monoclinic Ac2OTe2 (P2_1/c) by ML-r2SCAN (remark: without LO-TO splitting) -> top optical phonon 350 cm⁻¹
monoclinic SrHgO2 (P2_1/c) by ML-HSE06 (remark: without LO-TO splitting) -> top optical phonon 606 cm⁻¹
Sr6Hf5TiO18 (Pm) by ML-r2SCAN (remark: without LO-TO splitting) -> top optical phonon 828 cm⁻¹
trigonal Cs5CuBSe8S (P3m1) by ML-r2SCAN+rVV10 (remark: without LO-TO splitting) -> top optical phonon 742 cm⁻¹
monoclinic ZrTi2Zn6BN9 (Cm) by ML-r2SCAN (remark: without LO-TO splitting) -> top optical phonon 859 cm⁻¹
hexagonal Pd(N3)F (P-6m2) by ML-PBE0 (remark: without LO-TO splitting) -> top optical phonon 2502 cm⁻¹
trigonal NaSi2N3 (P3_1) by ML-r2SCAN (remark: without LO-TO splitting) -> top optical phonon 1114 cm⁻¹
double perovskite La2MgSnO6 by ML-r2SCAN (remark: without LO-TO splitting) -> top optical phonon 656 cm⁻¹
orthorhombic TiV2B6 (Cmmm) by ML-r2SCAN (remark: without LO-TO splitting) -> top optical phonon 944 cm⁻¹
orthorhombic Na2FeS2 (Ibam) by ML-r2SCAN+rVV10 (remark: without LO-TO splitting) -> top optical phonon 334 cm⁻¹
SrSeO3 (P21/m) by ML-r2SCAN (remark: without LO-TO splitting) -> top optical phonon 813 cm⁻¹
trigonal Ce3Mg2CdPd3O18 (P-31c) by ML-r2SCAN (remark: without LO-TO splitting) -> top optical phonon 725 cm⁻¹